{"formula": "monoclinic AgBe4Au7O16", "sg": "C2/m", "case": "holmium-for-gold substitution, defect formation energy minimized over growth conditions", "xc": "ML-r2SCAN with HSE06 band edges", "remark": "further charges may be stable", "defect formation energy at the valence band maximum (q = 0) [eV]": 1.96}
{"formula": "orthorhombic GaF3", "sg": "Cmcm", "case": "missing fluorine atom, defect formation energy minimized over growth conditions", "xc": "ML-r2SCAN with HSE06 band edges", "remark": "further charges may be stable", "defect formation energy at the valence band maximum (q = 0) [eV]": 1.74}
{"formula": "Ba2In5P5", "sg": "Pnma", "case": "C on P's site, in the growth that favours it most", "xc": "ML-r2SCAN+rVV10 with HSE06 band edges", "remark": "further charges may be stable", "defect formation energy at the valence band maximum (q = 0) [eV]": 2.71}
{"formula": "cubic AsIrS", "sg": "P213", "case": "silicon-for-sulfur substitution, defect formation energy minimized over growth conditions", "xc": "ML-r2SCAN with HSE06 band edges", "remark": "further charges may be stable", "defect formation energy at the valence band maximum (q = 0) [eV]": 2.66}
{"formula": "Ag2HgSnTe3S", "sg": "Cm", "case": "N on Te's site, in the growth that favours it most", "xc": "ML-r2SCAN+rVV10 with HSE06 band edges", "remark": "further charges may be stable", "defect formation energy at the valence band maximum (q = 0) [eV]": 3.83}
{"formula": "Al2SiO5", "sg": "P-1", "case": "P on Si's site, in the growth that favours it most", "xc": "ML-r2SCAN with HSE06 band edges", "remark": "further charges may be stable", "defect formation energy at the valence band maximum (q = 0) [eV]": 3.01}
{"formula": "tetragonal La2Cu2O2TeS", "sg": "P4mm", "case": "arsenic-for-tellurium substitution, defect formation energy minimized over growth conditions", "xc": "ML-r2SCAN with HSE06 band edges", "remark": "further charges may be stable", "defect formation energy at the valence band maximum (q = 0) [eV]": 1.05}
{"formula": "CaCuOF", "sg": "P4/nmm", "case": "O vacancy, in the growth that favours it most", "xc": "ML-r2SCAN with HSE06 band edges", "remark": "further charges may be stable", "defect formation energy at the valence band maximum (q = 0) [eV]": 2.96}
{"formula": "CdGeAsP", "sg": "I212121", "case": "Ho on Cd's site, in the growth that favours it most", "xc": "ML-r2SCAN with HSE06 band edges", "remark": "further charges may be stable", "defect formation energy at the valence band maximum (q = 0) [eV]": 2.24}
{"formula": "triclinic FeS6F2", "sg": "P-1", "case": "missing sulfur atom, defect formation energy minimized over growth conditions", "xc": "ML-r2SCAN with HSE06 band edges", "remark": "further charges may be stable", "defect formation energy at the valence band maximum (q = 0) [eV]": 0.69}
{"formula": "monoclinic GaAl2Sb3", "sg": "Cc", "case": "antisite gallium on the aluminum sublattice, defect formation energy minimized over growth conditions", "xc": "ML-r2SCAN+rVV10 with HSE06 band edges", "remark": "further charges may be stable", "defect formation energy at the valence band maximum (q = 0) [eV]": 0.02}
{"formula": "monoclinic FeSbSe", "sg": "P21/c", "case": "sulfur-for-selenium substitution, defect formation energy minimized over growth conditions", "xc": "ML-r2SCAN with HSE06 band edges", "remark": "further charges may be stable", "defect formation energy at the valence band maximum (q = 0) [eV]": 0.25}
{"formula": "monoclinic C24H14", "sg": "P21/c", "case": "phosphorus-for-carbon substitution, defect formation energy minimized over growth conditions", "xc": "ML-r2SCAN with HSE06 band edges", "remark": "further charges may be stable", "defect formation energy at the valence band maximum (q = 0) [eV]": 2.11}
{"formula": "tetragonal Y2Hf2O5S2", "sg": "I4/mmm", "case": "antisite sulfur on the oxygen sublattice, defect formation energy minimized over growth conditions", "xc": "ML-r2SCAN with HSE06 band edges", "remark": "further charges may be stable", "defect formation energy at the valence band maximum (q = 0) [eV]": 1.11}
{"formula": "triclinic PtSi3As2", "sg": "P1", "case": "barium-for-arsenic substitution, defect formation energy minimized over growth conditions", "xc": "ML-r2SCAN with HSE06 band edges", "remark": "further charges may be stable", "defect formation energy at the valence band maximum (q = 0) [eV]": 4.26}
{"formula": "WOS", "sg": "P-6m2", "case": "S vacancy, in the growth that favours it most", "xc": "ML-r2SCAN+rVV10 with HSE06 band edges", "remark": "further charges may be stable", "defect formation energy at the valence band maximum (q = 0) [eV]": 2.09}
{"formula": "Ba3MgNb2O9", "sg": "P-3m1", "case": "W on Nb's site, in the growth that favours it most", "xc": "ML-r2SCAN with HSE06 band edges", "remark": "further charges may be stable", "defect formation energy at the valence band maximum (q = 0) [eV]": -0.08}
{"formula": "cubic Ge3P4", "sg": "P-43m", "case": "niobium-for-germanium substitution, defect formation energy minimized over growth conditions", "xc": "ML-r2SCAN with HSE06 band edges", "remark": "further charges may be stable", "defect formation energy at the valence band maximum (q = 0) [eV]": 2.50}
{"formula": "orthorhombic HgCd2Te3", "sg": "Cmc21", "case": "manganese-for-cadmium substitution, defect formation energy minimized over growth conditions", "xc": "ML-r2SCAN+rVV10 with HSE06 band edges", "remark": "further charges may be stable", "defect formation energy at the valence band maximum (q = 0) [eV]": 0.03}
{"formula": "Hg2CdZnS4", "sg": "I-42m", "case": "Ti on Hg's site, in the growth that favours it most", "xc": "ML-r2SCAN with HSE06 band edges", "remark": "further charges may be stable", "defect formation energy at the valence band maximum (q = 0) [eV]": 1.39}
{"formula": "orthorhombic PrBO3", "case": "terbium-for-praseodymium substitution, defect formation energy minimized over growth conditions", "xc": "ML-r2SCAN with HSE06 band edges", "remark": "further charges may be stable", "defect formation energy at the valence band maximum (q = 0) [eV]": 0.36}
{"formula": "CsAg5Se3", "sg": "P42/mnm", "case": "Sb on Se's site, in the growth that favours it most", "xc": "ML-r2SCAN+rVV10 with HSE06 band edges", "remark": "further charges may be stable", "defect formation energy at the valence band maximum (q = 0) [eV]": 1.17}
{"formula": "Zn3TeSe2", "sg": "Cc", "case": "Al on Zn's site, in the growth that favours it most", "xc": "ML-r2SCAN+rVV10 with HSE06 band edges", "remark": "further charges may be stable", "defect formation energy at the valence band maximum (q = 0) [eV]": 1.20}
{"formula": "orthorhombic Cd2ZnO2Te", "sg": "Cmc21", "case": "antisite tellurium on the oxygen sublattice, defect formation energy minimized over growth conditions", "xc": "ML-r2SCAN+rVV10 with HSE06 band edges", "remark": "further charges may be stable", "defect formation energy at the valence band maximum (q = 0) [eV]": 1.54}
{"formula": "monoclinic Li3AsSe3S", "sg": "Cm", "case": "missing lithium atom, defect formation energy minimized over growth conditions", "xc": "ML-r2SCAN with HSE06 band edges", "remark": "further charges may be stable", "defect formation energy at the valence band maximum (q = 0) [eV]": 1.32}
{"formula": "orthorhombic SnTe", "sg": "Pnma", "case": "nitrogen-for-tellurium substitution, defect formation energy minimized over growth conditions", "xc": "ML-r2SCAN+rVV10 with HSE06 band edges", "remark": "further charges may be stable", "defect formation energy at the valence band maximum (q = 0) [eV]": 2.52}
{"formula": "monoclinic Zn3Se2S", "sg": "Cc", "case": "lithium-for-zinc substitution, defect formation energy minimized over growth conditions", "xc": "ML-r2SCAN with HSE06 band edges", "remark": "further charges may be stable", "defect formation energy at the valence band maximum (q = 0) [eV]": 1.17}
{"formula": "orthorhombic InSiP3", "sg": "Pnma", "case": "carbon-for-phosphorus substitution, defect formation energy minimized over growth conditions", "xc": "ML-r2SCAN with HSE06 band edges", "remark": "further charges may be stable", "defect formation energy at the valence band maximum (q = 0) [eV]": 2.12}
{"formula": "monoclinic Cu2ZnSiTeS3", "sg": "Cm", "case": "missing copper atom, defect formation energy minimized over growth conditions", "xc": "ML-r2SCAN with HSE06 band edges", "remark": "further charges may be stable", "defect formation energy at the valence band maximum (q = 0) [eV]": 0.78}
{"formula": "orthorhombic La2MgZnTe5", "sg": "Cmc21", "case": "aluminum-for-magnesium substitution, defect formation energy minimized over growth conditions", "xc": "ML-r2SCAN+rVV10 with HSE06 band edges", "remark": "further charges may be stable", "defect formation energy at the valence band maximum (q = 0) [eV]": 0.93}
{"formula": "orthorhombic RbNiThS3", "sg": "Cmcm", "case": "potassium-for-rubidium substitution, defect formation energy minimized over growth conditions", "xc": "ML-r2SCAN with HSE06 band edges", "remark": "further charges may be stable", "defect formation energy at the valence band maximum (q = 0) [eV]": 0.15}
{"formula": "orthorhombic Zn2BiVO6", "sg": "Cmc21", "case": "missing bismuth atom, defect formation energy minimized over growth conditions", "xc": "ML-r2SCAN with HSE06 band edges", "remark": "further charges may be stable", "defect formation energy at the valence band maximum (q = 0) [eV]": 4.85}